Surrogate-model predictions

Formula, Symmetry, System, Functional, Remark, Result
rhombohedral LaAlO3, R-3c, nearest-neighbor pair of interstitial Cu and an Y_La substitution, ML-estimated HSE06, shallow levels aren't counted, ε(+3/+2) − E_V 0.59 eV
bixbyite In2O3, Ia-3, single P atom replacing O in the first coordination shell of Ge at a site normally held by In, surrogate HSE06, shallow levels aren't counted, energy of the +6/+4 transition above the valence band top 0.95 eV
wurtzite AlN, -, Se on the N sublattice next to the Li_Al substitutional defect, ML-estimated HSE06, shallow levels aren't counted, "+2/+1 level, VBM-referenced 1.14 eV"
wurtzite ZnO, P63mc, Ca on Zn's site next to Ti on Zn's site, ML-estimated HSE06, -, complex binding energy with E_F at the valence band's top 0.16 eV